# A fitted model's guesses for real and hypothetical materials

ML-r2SCAN with HSE06's shift gives tantalum niobium oxide glass (Ta₀.₈Nb₀.₂O₂.₅) (remark: a learned potential made the glass; this method failed a lab check) an estimated E_g (Tauc) of 4.44 eV.
ML-r2SCAN with HSE06's shift predicts that amorphous Si87Al8P5 oxide (remark: a learned potential made the glass; this method failed a lab check) has an estimated E_g (Tauc) of 7.61 eV.
ML-r2SCAN with HSE06's shift gives As–Sb–Se–S glass (37 at.% As, 6 at.% Sb, 25 at.% Se and 32 at.% S) (remark: a learned potential made the glass; this method failed a lab check) an estimated E_g (Tauc) of 1.70 eV.
ML-r2SCAN with HSE06's shift predicts that SiSrPOx glass (Si:Sr:P = 50:39:11) (remark: a learned potential made the glass; this method failed a lab check) has an estimated E_g (Tauc) of 6.41 eV.